A fitted model's guesses (not calculations):

- cubic SnOsZrMg [F4̄3m]: ML-r²SCAN directionally averaged lattice thermal conductivity κl at room temperature for a monoisotopic composition (Peierls–Boltzmann equation, r2SCAN) 6.8 W/m·K
- cubic Mg₄TeS₃ [P4̄3m], temperature: 300: ML-r²SCAN directionally averaged lattice thermal conductivity κl at room temperature for a monoisotopic composition (Peierls–Boltzmann equation, r2SCAN) 12.8 W/m·K
- tetragonal IrCs₂O₄I₂ [I4/mmm], at 300 K: ML-r2SCAN+rVV10 lattice thermal conductivity κ_pure of isotopically pure material 0.91 W/m·K
- rhombohedral Mg₂TeSe [R3̄m], temperature: 300: ML-r2SCAN+rVV10 directionally averaged lattice thermal conductivity κl at room temperature for a monoisotopic composition (Peierls–Boltzmann equation, r2SCAN) 3.12 W/m·K
- tetragonal V₂ZrCaO₈ [I4̄m2]: ML-r²SCAN directionally averaged lattice thermal conductivity κl at room temperature for a monoisotopic composition (Peierls–Boltzmann equation, r2SCAN) 5.6 W/m·K
- orthorhombic BaHgS₂ [Pna2₁], at 300 K: ML-r²SCAN lattice thermal conductivity κ_pure of isotopically pure material 0.53 W/m·K
- ZrGeSe3Te [Cmc21], at 300 K: ML-r2SCAN+rVV10 lattice thermal conductivity κ_pure of isotopically pure material 5.3 W/m·K
- tetragonal Hg₂Mg₆SeS₇ [I4/mmm]: ML-r²SCAN directionally averaged lattice thermal conductivity κl at room temperature for a monoisotopic composition (Peierls–Boltzmann equation, r2SCAN) 2.44 W/m·K
- tetragonal GaAuSe₂ [P4₂/m], at 300 K: ML-r2SCAN+rVV10 lattice thermal conductivity κ_pure of isotopically pure material 2.02 W/m·K
- trigonal Zn₃Mg₉S₈O₄ [P3̄]: ML-r2SCAN+rVV10 directionally averaged lattice thermal conductivity κl at room temperature for a monoisotopic composition (Peierls–Boltzmann equation, r2SCAN) 3.5 W/m·K
- Cs2La5Zn8Ga5Se12S12 [P1], temperature: 300: ML-r²SCAN directionally averaged lattice thermal conductivity κl at room temperature for a monoisotopic composition (Peierls–Boltzmann equation, r2SCAN) 0.78 W/m·K
- triclinic VSiP₂NO₈ [P1], at 300 K: ML-r²SCAN lattice thermal conductivity κ_pure of isotopically pure material 7.4 W/m·K
- LiSbS2 [Pnma], temperature: 300: ML-r2SCAN+rVV10 directionally averaged lattice thermal conductivity κl at room temperature for a monoisotopic composition (Peierls–Boltzmann equation, r2SCAN) 2.33 W/m·K
- orthorhombic Sc₂CsBO₅ [Immm], at 300 K: ML-r²SCAN lattice thermal conductivity κ_pure of isotopically pure material 4.2 W/m·K
- orthorhombic PtCs₂TeSe [Imm2], at 300 K: ML-r2SCAN+rVV10 lattice thermal conductivity κ_pure of isotopically pure material 1.61 W/m·K
- rhombohedral CsUO₁₁N₃ [R3̄c], at 300 K: ML-r2SCAN+U lattice thermal conductivity κ_pure of isotopically pure material 0.59 W/m·K
- tetragonal Bi₂Mg₅Sb₈ [I4₁22]: ML-r²SCAN directionally averaged lattice thermal conductivity κl at room temperature for a monoisotopic composition (Peierls–Boltzmann equation, r2SCAN) 1.72 W/m·K
- GaBO3 [R-3c], temperature: 300: ML-r²SCAN directionally averaged lattice thermal conductivity κl at room temperature for a monoisotopic composition (Peierls–Boltzmann equation, r2SCAN) 17.7 W/m·K
- hexagonal IrNaO₂ [P6̄m2], temperature: 300: ML-r²SCAN directionally averaged lattice thermal conductivity κl at room temperature for a monoisotopic composition (Peierls–Boltzmann equation, r2SCAN) 38 W/m·K
- hexagonal Hg₂Mg₆Ca₂SrS₁₁ [P6₃/m], at 300 K: ML-r²SCAN lattice thermal conductivity κ_pure of isotopically pure material 1.76 W/m·K
- orthorhombic PbTi₈BaO₁₈ [Pmmn], at 300 K: ML-r²SCAN lattice thermal conductivity κ_pure of isotopically pure material 2.30 W/m·K
- KDySiSe2S2 [P-1], temperature: 300: ML-r2SCAN+rVV10 directionally averaged lattice thermal conductivity κl at room temperature for a monoisotopic composition (Peierls–Boltzmann equation, r2SCAN) 0.88 W/m·K
- Cs4RbBiNbO3 [P21/c], at 300 K: ML-r²SCAN lattice thermal conductivity κ_pure of isotopically pure material 0.40 W/m·K
- monoclinic Li₂HPO₄ [P2₁/c], at 300 K: ML-r²SCAN lattice thermal conductivity κ_pure of isotopically pure material 4.1 W/m·K